Surrogate-model predictions

ML-estimated hybrid DFT (HSE06) run on 4H-SiC, complex formed by substitutional Au on the Si site and substitutional S on the Si site (AuSi–SSi) finished: binding energy (positive if they attract) (between neutral defects) = 3.69 eV
ML-estimated hybrid DFT (HSE06) run on CaF2 [Fm-3m, cubic], complex formed by substitutional In on the Ca site and substitutional O on the F site (InCa–OF) finished: binding energy (positive if they attract) (between neutral defects) = 5.03 eV
ML-predicted hybrid DFT (HSE06) run on hexagonal La2O3, complex formed by substitutional Fe on the La site and substitutional W on the La site (FeLa–WLa) (remark: shallow levels aren't counted) finished: transition level above valence band (-2/-4) = 4.77 eV
ML-predicted hybrid DFT (HSE06) run on HfO2 [Pca21], Lu on Hf's site next to N on O's site finished: binding energy (positive if they attract) (Lu_Hf(-1) + N_O(+2) → Lu_Hf–N_O(+1)) = 0.5 eV
estimated hybrid DFT (HSE06) run on α-BeO, complex formed by substitutional La on the Be site and the Ni interstitial (La_Be–Ni_i) finished: binding energy (positive if they attract) (La_Be(+1) + Ni_i(+2) → La_Be–Ni_i(+3)) = -1.19 eV
ML-predicted hybrid DFT (HSE06) run on wurtzite ZnO, complex formed by substitutional Ni on the Zn site and the Na interstitial (Ni_Zn–Na_i) finished: binding energy (positive if they attract) (Ni_Zn(0) + Na_i(+1) → Ni_Zn–Na_i(+1)) = 0.04 eV
surrogate hybrid DFT (HSE06) run on beta-Si3N4 [P63/m, hexagonal], complex formed by substitutional La on the Si site and the Na interstitial (La_Si–Na_i) finished: binding energy (positive if they attract) (La_Si(-1) + Na_i(-1) → La_Si–Na_i(-2)) = 0.21 eV
ML-predicted hybrid DFT (HSE06) run on 2H-WS2 [P63/mmc], F on S's site next to interstitial H finished: binding energy (positive if they attract) (between neutral defects) = 1.37 eV
ML-estimated hybrid DFT (HSE06) run on h-BN, complex formed by substitutional C on the B site and substitutional Mg on the B site (CB–MgB) finished: binding energy (positive if they attract) (C_B(+1) + Mg_B(-1) → C_B–Mg_B(0)) = 1.95 eV
estimated hybrid DFT (HSE06) run on c-Si, complex formed by a monovacancy and the K interstitial (Va_Si–K_i) finished: binding energy (positive if they attract) (between neutral defects) = 1.65 eV
estimated hybrid DFT (HSE06) run on α-Al2O3 [R-3c, rhombohedral], complex formed by substitutional Fe on the Al site and substitutional Zr on the Al site (FeAl–ZrAl) finished: binding energy (positive if they attract) (Fe_Al(-1) + Zr_Al(-1) → Fe_Al–Zr_Al(-2)) = 0.97 eV
estimated hybrid DFT (HSE06) run on cubic Y2O3 [Ia-3, cubic], complex formed by substitutional Ge on the Y site and substitutional In on the Y site (GeY–InY) finished: binding energy (positive if they attract) (between neutral defects) = 0.21 eV
ML-estimated hybrid DFT (HSE06) run on rutile GeO2 [P42/mnm], Nb on Ge's site next to Se on O's site finished: binding energy (positive if they attract) (Nb_Ge(+1) + Se_O(0) → Nb_Ge–Se_O(+1)) = -0.05 eV
ML-hybrid DFT (HSE06) run on zircon-type ZrSiO4, complex formed by substitutional Se on the O site and a vacant Si site (SeO–VSi) finished: binding energy (positive if they attract) (Se_O(0) + v_Si(0) → Se_O–v_Si(0)) = 4.66 eV
ML-hybrid DFT (HSE06) run on zincblende AlAs [F-43m, cubic], W_i diffusion, q=+3 finished: migration barrier = 1.95 eV
estimated hybrid DFT (HSE06) run on MgO [Fm-3m], Na on Mg's site next to interstitial Fe (remark: shallow levels aren't counted) finished: transition level below conduction band (0/-1) = 1.22 eV
ML-predicted hybrid DFT (HSE06) run on ordered Hf0.5Zr0.5O2 [Pc, monoclinic], complex formed by substitutional La on the Hf site and the K interstitial (La_Hf–K_i), ordered alloy structure (remark: shallow levels aren't counted) finished: transition level above valence band (+1/0) = 0.6 eV
ML-predicted hybrid DFT (HSE06) run on zinc-blende SiGe [F-43m], B on Ge's site next to P on Si's site, an ordered alloy finished: binding energy (positive if they attract) (Fermi level at mid-gap) = 0.23 eV
ML-estimated hybrid DFT (HSE06) run on Si2N2O [Cmc21], Se on N's site next to a vacancy of N finished: binding energy (positive if they attract) (Se_N(0) + v_N(-1) → Se_N–v_N(-1)) = 1.85 eV
surrogate hybrid DFT (HSE06) run on InGaZnO4 [P2/m, monoclinic], complex formed by substitutional Ge on the In site and substitutional Mg on the In site (GeIn–MgIn), ordered alloy structure finished: binding energy (positive if they attract) (Ge_In(+1) + Mg_In(0) → Ge_In–Mg_In(+1)) = 0.1 eV
estimated hybrid DFT (HSE06) run on rhombohedral LaAlO3 [R-3c, rhombohedral], Ba_i diffusion, q=+2 finished: migration barrier = 1.63 eV
surrogate hybrid DFT (HSE06) run on cubic diamond (C), complex formed by a substitutional P atom and the K interstitial (P_C–K_i) finished: binding energy (positive if they attract) (P_C(0) + K_i(+1) + e⁻ → P_C–K_i(0)) = 1.08 eV
estimated hybrid DFT (HSE06) run on monoclinic ZrO2, complex formed by substitutional In on the Zr site and substitutional Si on the Zr site (InZr–SiZr) (remark: shallow levels aren't counted) finished: transition level above valence band (0/-1) = 0.98 eV
ML-hybrid DFT (HSE06) run on hexagonal GaN, complex formed by substitutional Li on the Ga site and a N self-interstitial (Li_Ga–N_i) (remark: shallow levels aren't counted) finished: transition level above valence band (+1/0) = 1.39 eV